Estimated by a model fitted to DFT

We ran ML-predicted DFT-HSE06 on C on N's site next to Na on Ga's site in wurtzite GaN [P63mc] (remark: shallow levels aren't counted) and found that its (-1/-2) defect level below the bottom of the conduction band is 1.77 eV.
When the rhenium–cobalt complex (Re<sub>Hf</sub>–Co<sub>i</sub>) in monoclinic HfO<sub>2</sub> is calculated with estimated DFT-HSE06, the association energy for neutral pair from neutral constituents (isolated defects minus complex) is 0.64 eV.
When O on Si's site next to Zn on Si's site in 4H-SiC [P63mc] is calculated with estimated DFT-HSE06 (remark: shallow levels aren't counted), the (0/-1) defect level above the top of the valence band is 1.52 eV.
We ran ML-DFT-HSE06 on the germanium–sodium complex (GeZr–NaZr) in monoclinic ZrO<sub>2</sub> and found that its association energy for neutral pair from neutral constituents (isolated defects minus complex) is 1.47 eV.
When the boron–tantalum complex (BN–TaB) in h-BN is calculated with ML-estimated DFT-HSE06, the association energy for neutral pair from neutral constituents (isolated defects minus complex) is 3.55 eV.
We ran estimated DFT-r2SCAN on germanium diffusing interstitially in zinc-blende GaSb [F-43m] (doubly positive) and found that its migration barrier is 1.14 eV.
When Cl on Se's site next to Ti on W's site in 2H-WSe2 [P63/mmc] is calculated with ML-estimated DFT-HSE06, the association energy for Cl<sub>Se</sub><sup>+1</sup> + Ti<sub>W</sub><sup>-2</sup> → (Cl<sub>Se</sub>–Ti<sub>W</sub>)<sup>-1</sup> (isolated defects minus complex) is 1.4 eV.
We ran surrogate DFT-HSE06 on the sulfur–zinc complex (SO–ZnTi) in anatase TiO<sub>2</sub> [I4<sub>1</sub>/amd] and found that its association energy for neutral pair from neutral constituents (isolated defects minus complex) is 3.26 eV.
When the boron–cobalt complex (B<sub>Zr</sub>–Co<sub>i</sub>) in ordered Hf<sub>0.5</sub>Zr<sub>0.5</sub>O<sub>2</sub> [Pc] (chemically ordered alloy) is calculated with ML-estimated DFT-HSE06 (remark: shallow levels aren't counted), the (-1/-2) defect level above the top of the valence band is 4.85 eV.
When the beryllium–vacancy complex (BeAl–VO) in θ-Al<sub>2</sub>O<sub>3</sub> [C2/m] is calculated with ML-estimated DFT-HSE06, the association energy for Be<sub>Al</sub><sup>-1</sup> + V<sub>O</sub><sup>+2</sup> → (Be<sub>Al</sub>–V<sub>O</sub>)<sup>+1</sup> (isolated defects minus complex) is 2.26 eV.
When the sodium–sodium complex (Na<sub>i</sub>–Na<sub>i</sub>) in c-Si is calculated with ML-DFT-HSE06 (remark: shallow levels aren't counted), the (+2/0) defect level below the bottom of the conduction band is 0.16 eV.